Ba3Ti2VO9 in C2/m, (101) surface, from the bulk band edges by ML-hybrid DFT (HSE06) => ionisation energy 5.65 eV
BaAl2Te2S2 in Cccm, (011) surface, from the bulk band edges by ML-r2SCAN+rVV10 => ionisation energy 6.04 eV
Al5 Sc3 Te1 in I4/mmm, No. 139 by ML-DFT (r2SCAN) => bulk modulus 78 GPa
Hf2 Te1 in P63/mmc, No. 194, Te vacancy migration, path: the easiest by ML-r2SCAN on a learned potential's paths => diffusion barrier 2.39 eV
Bi6IrO12 in P63/mmc by ML-DFT (r2SCAN) => shear modulus 29.7 GPa
PaSnOs2Rh2 in Cmc21, (010) surface by ML-DFT (r2SCAN) => surface formation energy 1.53 J/m^2
Ba6 Cu1 O21 Ti3 Zr4 in P21, No. 4 by ML-r2SCAN+U (remark: without LO-TO splitting) => highest optical phonon frequency at Γ 819 cm^-1
Ca10Ge3O12(SO4)3F2 in P-6 by ML-DFT (r2SCAN) => predicted band gap E_g 4.78 eV
a-B0.42Zr0.26In0.22P0.1O1.73 by ML-r2SCAN+rVV10 (remark: a learned potential made the glass) => density ρ 4.19 g/cm^3
Ag1 Al1 Re4 Se2 Te8 in C222, No. 21 by ML-hybrid DFT (HSE06) => predicted band gap E_g 0.98 eV
Ag1 Co2 Nb1 in P-62m, No. 189 by ML-DFT (r2SCAN) => E_form 0.14 eV per atom
Fe3 Ti1 V2(110) surface in P4/mmm, No. 123 by ML-DFT (r2SCAN) => electron work function 4.42 eV